- Cr20Zn3Ca4 [No. 160]: ML-DFT (r2SCAN) shear modulus μ 44.7 GPa
- NH4Be2(BO3)F2 [R3]: ML-hybrid DFT (HSE06) estimated band gap Eg 7.86 eV
- (01-12) C7N2S2F5 surface [No. 147]: ML-r²SCAN+rVV10 surface energy γ 0.15 J m⁻²
- disodium peroxide (Na2O2) [No. 194]: an ML model of an optimally tuned hybrid with spin-orbit coupling estimated band gap Eg 6.17 eV
- P6/mmm ZrB2(11-20) on C2/m As2Te3(100): ML-r²SCAN+rVV10 (remark: this method failed a lab check) separation work 1.83 J m⁻²
- amorphous Si80B20 oxynitride with 35% N: ML-r²SCAN with HSE06's shift (remark: a learned potential made the glass; this method failed a lab check) estimated Tauc gap energy ET 5.36 eV
- monolayer InSe on ZrN(100): ML-r²SCAN+rVV10 with HSE06 band edges (remark: this method failed a lab check) barrier height ΦBn 0.26 eV
- orthorhombic FeAl6(001) on rhombohedral BiAlO3(11-20): ML-r²SCAN+rVV10 with HSE06 band edges (remark: this method failed a lab check) barrier height ΦBn 0.52 eV
- amorphous Ge0.3Hf0.7O2/3C-SiC gate stack: ML-r²SCAN with hybrid band edges (remark: a learned potential made the glass; this method failed a lab check) conduction band offset Ec(insulator) − Ec(semiconductor) 1.98 eV
- Lu3Sb5O12 [No. 217]: ML-DFT (r2SCAN) estimated band gap Eg 3.54 eV
- SnHfY2 [No. 225], neutral Hf vacancy, Hf-rich: ML-DFT (r2SCAN) formation energy 0.40 eV
- Au3Hf5B [No. 193]: ML-DFT (r2SCAN) shear modulus μ 59 GPa
- YAgS2 [No. 19]: ML-DFT (r2SCAN) electron effective mass 0.97 mₑ
- Sr2RhAuGa4 [Amm2]: ML-DFT (r2SCAN) plasma frequency 4.27 eV
- ordered AlSb0.25As0.75 [No. 215], neutral Sb vacancy, Sb-rich: ML-r²SCAN+rVV10 formation energy 3.82 eV
- BiGa8Y3S4 [No. 150]: ML-r²SCAN+rVV10 shear modulus μ 34.2 GPa